- Li₅PO₄F₂ (Amm2): ML-r2SCAN m*_pol (electron) 1.31 m_0
- SrP2O6 (Pbam): ML-r2SCAN m*_pol (electron) 0.93 m_0
- BaAgPO4 (Pnma): ML-r2SCAN m*_pol (electron) 0.97 m_0
- La₂HgS₄ (Fd-3m): ML-r2SCAN m*_pol (electron) 0.235 m_0
- TaGaO₄ (P2/c): ML-r2SCAN m*_pol (electron) 1.60 m_0
- LiHgAsS4 (I-4): ML-r2SCAN m*_pol (electron) 0.68 m_0
- Al₂Ti₂LiNa₃Se₉ (P1): ML-r2SCAN m*_pol (electron) 5.9 m_0
- TeS (P1): ML-r2SCAN+rVV10 and r2SCAN m*_pol (electron) 0.44 m_0